Provenance: each value below was estimated by a machine-learned model emulating the named method, and none was calculated or measured. Some random noise has been added.

For a system consisting of an interface between TaC (rock salt) and Ge(110) containing an interstitial H atom (remark: an idealized interface), the ML-r2SCAN dopant segregation energy (best interface site relative to the semiconductor interior, negative if the interface is preferred) is -0.5 eV.
ML-r2SCAN puts the segregation energy (energy change on moving the dopant from inside the semiconductor to its most stable interface site) for an interface between Nb2Se3 and Si(110) containing a single S interstitial (remark: an idealized interface) at about -3.86 eV.
With exchange and correlation described by ML-r2SCAN, the segregation energy per atom (most stable interface position minus a position inside the semiconductor) for the CoSi/Ge(111) heterointerface hosting vanadium at an interstitial site (remark: an idealized interface) is -2.69 eV.
The predicted interfacial segregation energy for interstitial Na at an interface site in the amorphous La2O3/Si(001) stack (remark: an idealized interface; a learned potential made the glass), using ML-r2SCAN, is -2.39 eV.
With ML-r2SCAN, the segregation energy (negative when the best interface site is more stable than a site inside the semiconductor) for the Hf interstitial at the interface between ScPd3 and Si(111) (remark: an idealized interface) is -3.53 eV.
ML-r2SCAN puts the dopant segregation energy (positive if the dopant prefers the semiconductor interior to every interface site) for interstitial Cr at the interface that Si(001) forms with Be5Au (remark: an idealized interface) at about -0.9 eV.
